The ML-estimated volume per atom V₀ shown by Eu3Sn7Co2 is 23.6 Å³/atom.
For the model, Pr2Ti2O7 gets an ML-estimated Debye temperature of 520 K.